| crystal | symmetry | method | E_f [eV/atom] |
|---|---|---|---|
| CrF₂₈Hg₃Na₁₀ | P4₂mc | ML-r2SCAN | -2.2 |